We used a machine-learned model to estimate what the named method would give for every value below; these are not calculations or measurements. Some random noise has been added.

Evaluating the pair stabilization energy (energy saved by combining two neutral defects into a neutral complex) for O at an interstitial site in the first coordination shell of a single Ni atom replacing Al in LaAlO3 (R-3c) with ML-HSE06 gives 0.32 eV.
Applied to a single Co interstitial and interstitial Pt on neighbouring sites in Cu2O, ML-HSE06 gives the neutral complex binding energy as 2.15 eV.
Estimated pair binding strength (energy by which the neutral pair lies below its separate neutral constituents) for Br occupying one O site and Ba at a site normally held by Hf in adjacent positions in the HfO2 (P21/c) lattice (ML-HSE06): 4.64 eV.
Result for the S interstitial in the first coordination shell of P substituting for N in GaN, ML-HSE06 level, defect-pair binding energy (all species neutral, positive for attraction): 0.56 eV.
For the defect-pair binding energy (all species neutral, positive for attraction) for a defect pair in wurtzite GaN with an extra Sc atom between lattice sites next to the Hf_i defect, the ML-HSE06 value is about 0.40 eV.
Applied to As on the Mg sublattice next to the O monovacancy in MgO, ML-HSE06 gives the defect-pair binding energy (all species neutral, positive for attraction) as 2.5 eV.
For reference, the ML-HSE06 defect-defect binding energy for Co at a site normally held by La paired with a vacant La site at nearest-neighbour distance in La2O3 (P-3m1) (remark: all defects neutral) is -0.2 eV.
The ML-HSE06 result for the defect-defect binding energy of a single C atom replacing Zr and Mg substituting for Zr in adjacent positions in the ZrO2 (P21/c) lattice (remark: all defects neutral) is about 1.02 eV.
The ML-HSE06 functional places the neutral-state binding energy for a pair of adjacent defects in zircon, ZrSiO4 comprising Ag on the Si sublattice and Fe at an interstitial site at 6.2 eV.
With ML-HSE06, the binding energy for BeO containing substitutional P on the O site and the Fe_i defect as nearest neighbours (remark: all defects neutral) is about 6.6 eV.
Here the binding energy (cost of moving the two defects far apart, all species neutral) for a defect pair in monolayer MoSe2 with N substituting for Se next to the Cl adatom is given by ML-HSE06 as 1.5 eV.
According to ML-HSE06, the pair dissociation energy (energy needed to split the neutral pair into isolated neutral defects) for a complex of substitutional Y on the Al site and Si occupying one Al site at nearest-neighbour separation in Al2O3 (R-3c) equals 0.8 eV.
For the Al_i defect and Zr at an interstitial site side by side in GaAs, the defect-pair binding energy (all species neutral, positive for attraction) at the ML-HSE06 level of theory is 0.4 eV.
The predicted defect-pair binding energy (all species neutral, positive for attraction) for a complex of a single Ta atom replacing Mo and a single S vacancy at nearest-neighbour separation in bulk 2H-MoS2, using ML-HSE06, is about 1.12 eV.
For a system consisting of a pair of adjacent defects in zinc-blende ZnSe comprising Al occupying one Zn site and one Cl atom in place of a host Se atom, the ML-HSE06 binding energy (neutral pair relative to its separate neutral parts, positive if bound) is 0.58 eV.
